Within ML-PBEsol, MgNb3Si4C2 (space group R-3m) is found to have a resistivity at 300 K of 28.0 μΩ cm.
Ti6ZrN7 (space group P-3) was studied in ML-r2SCAN, where its resistivity at 300 K equals 32.3 μΩ cm.
Within ML-PBEsol, Ti6Nb2C7 (titanium niobium carbide) (space group P2_1) is found to have a resistivity at 300 K of 26.1 μΩ cm.
the Ti-Al-Fe compound Ti5Al24Fe36 (space group Ibam) was studied in ML-r2SCAN, where its resistivity at 300 K equals 87 μΩ cm.
HfTi2C3 (hafnium titanium carbide) (space group P-3m1) was studied in ML-r2SCAN, where its resistivity at 300 K equals 13.0 μΩ cm.
Within ML-r2SCAN, VMnB2 (vanadium manganese boride) (space group Pnma) is found to have a resistivity at 300 K of 52 μΩ cm.
Within ML-r2SCAN, Nb2N2F (space group I4/mmm) is found to have a resistivity at 300 K of 50 μΩ cm.
LaGe3 (lanthanum germanide) (space group P6_3/mmc) was studied in ML-PBEsol, where its resistivity at 300 K equals 28.5 μΩ cm.
Within ML-r2SCAN, ZrZnSi2 (space group P4/nmm) is found to have a resistivity at 300 K of 22.1 μΩ cm.
CaRuB4 (calcium ruthenium boride) (space group I4/mmm) was studied in ML-r2SCAN, where its resistivity at 300 K equals 41.3 μΩ cm.
Ga2Pd4As (space group P4/mmm) was studied in ML-r2SCAN, where its resistivity at 300 K equals 27.7 μΩ cm.
the Ca-Ga compound CaGa2 (space group P6_3/mmc) was studied in ML-r2SCAN, where its resistivity at 300 K equals 29.9 μΩ cm.
Within ML-r2SCAN, the La-Ru-Cu compound La2RuCu3 (space group Cm) is found to have a resistivity at 300 K of 60 μΩ cm.
Ba3Ti2In3RhAu4 (space group P4/mmm) was studied in ML-PBEsol + spin-orbit coupling, where its resistivity at 300 K equals 91 μΩ cm.
Within ML-PBEsol, the Co-Ni compound Co7Ni2 (space group P-31m) is found to have a resistivity at 300 K of 2.78 μΩ cm.
Within ML-r2SCAN, Dy2BC (space group C2/m) is found to have a resistivity at 300 K of 47 μΩ cm.
Within ML-PBEsol, the Zr-Nb-Fe-Ru compound Zr4NbFeRu9 (space group P6_3/mmc) is found to have a resistivity at 300 K of 102 μΩ cm.
Within ML-r2SCAN, the Nb-V-Cr-Ni compound Nb9V3Cr2Ni2 (space group Cmmm) is found to have a resistivity at 300 K of 53 μΩ cm.
MgAl6Cr2 (space group P42/mnm) was studied in ML-r2SCAN, where its resistivity at 300 K equals 47 μΩ cm.
YSi7Mo9Rh3 (space group Fmmm) was studied in ML-r2SCAN, where its resistivity at 300 K equals 106 μΩ cm.
the Al-Ir-Zn compound Al3IrZn4 (space group P4/mmm) was studied in ML-r2SCAN, where its resistivity at 300 K equals 14.3 μΩ cm.
Within ML-PBEsol + spin-orbit coupling, SrAl2In2 (space group I4/mmm) is found to have a resistivity at 300 K of 24.6 μΩ cm.
the Co-Rh compound Co8Rh (space group I4/mmm) was studied in ML-PBEsol, where its resistivity at 300 K equals 3.64 μΩ cm.
Ca2GaGe6As21Au12 (space group P21/c) was studied in ML-PBEsol + spin-orbit coupling, where its resistivity at 300 K equals 84 μΩ cm.